According to ML-DFT (r2SCAN), the (0001) surface of rhombohedral Os<sub>3</sub>Se<sub>8</sub> (space group R-3) has a workfunction of 5.2 eV.

At the ML-DFT (r2SCAN) level, monoclinic Y<sub>6</sub>CuSe<sub>5</sub> (space group C2/m) shows a ρ(300 K) of 57 micro-ohm cm.